Approximate values: calculated results with some random noise added.

Applied to Ir-vacancy-assisted migration of Ir-site Cr in Ir, approximate r²SCAN gives the E_b(sol–vac) (attraction positive) as -0.1 eV.
Applied to the H_i–Ti_Hf complex in monoclinic HfO2 (P21/c), approximate HSE06 gives the binding energy E_b (Fermi level at the host's own trapped hole's level, energy released on pairing) as about 0.1 eV.
The CBO (PbO relative to LaOCl) for a bilayer with PbO on top of LaOCl, according to approximate r²SCAN+rVV10 with HSE06 band edges, is -0.02 eV.
With the approximate r²SCAN+rVV10 with HSE06 band edges functional, the CBO (Mo0.75W0.25Te2 relative to PtSTe) for a bilayer with W0.25Mo0.75Te2 on top of PtSTe works out to about 0.0 eV.
The short answer is that the approximate r²SCAN with HSE06 band edges E_F − E_v at the interface for HfN on ZnO(000-1) (remark: this method failed its lab check) is 3.7 eV.
According to approximate r²SCAN, the interface segregation energy with respect to a bulk-like site in GaAs for Mg substituting for Ga or In at the In0.25Ga0.75As/GaAs(001) interface (1.56×10¹⁴/cm²) equals about -0.26 eV.
Approximate HSE06 | the V_As–Si_In complex in CuAu-type InGaAs2 (atomically ordered alloy) (remark: the host may rearrange around Si_In–v_As(0)) | (0/2+) transition level below the conduction band | 0.22 eV
Modelling the In0.1875Ga0.8125As0.75Sb0.25/Ga0.9375In0.0625As interface, strained to GaAs (001) with approximate HSE06+SOC, one finds that the CBO (In0.0625Ga0.9375As relative to In0.1875Ga0.8125As0.75Sb0.25) is 0.0 eV.
The upper limit on E_mig for 3D diffusion obtained with approximate r²SCAN for Mo diffusing interstitially in GaN (q = +3, unpaired electrons: 3) (remark: If the spin changes on the way, to 1 unpaired electrons, the barrier in r2SCAN could be as low as 1.70 eV; If the spin changes on the way, to 1 unpaired electrons, the barrier in HSE06 could be as low as 1.93 eV) is about 2.2 eV.
Evaluating the electron Schottky barrier shift Δφ_Bn for the a-Ti0.50(Si,Ge)0.50/Si0.5Ge0.5 interface (wide sample 3) with S in a cavity of the amorphous film (site 1, surrounded by 1 Ti, 3 Ge and 3 Si atoms) with approximate r²SCAN (VASP, relaxed, k points: 3) gives -0.1 eV.
The approximate r²SCAN+rVV10 with HSE06 band edges value of the E_c − E_F at the interface for a film of LiPb(01-12) [R-3m] on InNbO4(010) [P2/c] (remark: this method failed a lab check: a barrier's change between two metals on one substrate) is 0.44 eV.
The table lists the approximate r²SCAN 3D migration energy barrier E_m for Mg-vacancy-assisted migration of Mg-site Ga in MgO (q = -1) as about 1.8 eV.
The 3D migration energy barrier E_m for Au diffusing interstitially in InP (q = +1), according to approximate HSE06, is about 0.3 eV.
The value we adopt for the approximate r²SCAN grain boundary segregation free energy of Ta with Tc in solid solution (600 K) is -0.21 eV.
Property: grain boundary segregation free energy; system: Cu with Pt in solid solution (500 K); approximate r²SCAN value: -0.03 eV.
Result for the In_Cd–As_Te complex in CdTe, approximate r²SCAN level, E_rel (lowest found at r = 5.44 Å, q = 0, zero at the nearest pair): about 0.3 eV.
